A fitted model's guesses for real and hypothetical materials

[ML-r2SCAN meta-GGA] Rb5SiNiH11 (Pm, No. 6), temperature: 300: average lattice thermal conductivity κL at 300 K without isotope scattering (Boltzmann transport equation, r2SCAN) = 0.95 W/m-K
[ML-r2SCAN meta-GGA] Na5Nd4Ge4O16F (I-4): average lattice thermal conductivity κL at 300 K without isotope scattering (Boltzmann transport equation, r2SCAN) = 1.21 W/m-K
[ML-r2SCAN meta-GGA] Sr3Ca5Pd3Se4S4 (P-1, No. 2): average lattice thermal conductivity κL at 300 K without isotope scattering (Boltzmann transport equation, r2SCAN) = 1.79 W/m-K
[ML-r2SCAN meta-GGA] ordered BaTe0.75S0.25 (P-43m, No. 215), temperature: 300: average lattice thermal conductivity κL at 300 K without isotope scattering (Boltzmann transport equation, r2SCAN) = 1.73 W/m-K
[ML-r²SCAN+U] Na3Zn2SbO6 (C2/m, No. 12), at 300 kelvin: phonon thermal conductivity of the isotopically pure crystal = 5.3 W/m-K
[ML-r²SCAN+rVV10] scandium oxyiodide (P4/nmm, No. 129): average lattice thermal conductivity κL at 300 K without isotope scattering (Boltzmann transport equation, r2SCAN) = 6.4 W/m-K
[ML-r2SCAN meta-GGA] PtGaNbO6 (P2_1/m, No. 11), at 300 kelvin: phonon thermal conductivity of the isotopically pure crystal = 11.3 W/m-K
[ML-r²SCAN+rVV10] SrCaAuBi (P4/nmm): average lattice thermal conductivity κL at 300 K without isotope scattering (Boltzmann transport equation, r2SCAN) = 0.78 W/m-K
[ML-r2SCAN meta-GGA] Mn2Re2BiSbO13 (P1, No. 1), at 300 kelvin: phonon thermal conductivity of the isotopically pure crystal = 1.92 W/m-K
[ML-r2SCAN meta-GGA] K2NaAlS3 (Cmm2, No. 35), at 300 kelvin: phonon thermal conductivity of the isotopically pure crystal = 0.98 W/m-K
[ML-r2SCAN meta-GGA] SrY2GeN4 (Cmcm, No. 63), temperature: 300: average lattice thermal conductivity κL at 300 K without isotope scattering (Boltzmann transport equation, r2SCAN) = 7.7 W/m-K
[ML-r2SCAN meta-GGA] EuNpO4 (R-3m, No. 166), at 300 kelvin: phonon thermal conductivity of the isotopically pure crystal = 9.6 W/m-K